Machine-learning estimates for materials that may not exist.

Within ML-r²SCAN, the (21-31) surface of Sc(SH)3 [R-3] is found to have an ionization energy of 6.29 eV.